Crystal & Symmetry & Case & Theory & Remark & (+1/0) donor level above the valence band [eV] \\
\hline
Dy2OS2 & P21/c & F on S's site & ML-r2SCAN with HSE06 band edges & further charges may be stable; 4f levels left out & 3.47 \\
Sc$_{2}$Ge$_{2}$O$_{7}$ & C2/c & V$_\text{Ge}$ & ML-r2SCAN with HSE06 band edges & further charges may be stable & 2.24 \\
Mg5Ga10Ge3Pb2N20 & P21 & O on N's site & ML-HSE06 & further charges may be stable & 2.36 \\
Ca$_{2}$PN$_{3}$ & C2/m & N$_\text{i}$ & ML-HSE06 & further charges may be stable & 0.87 \\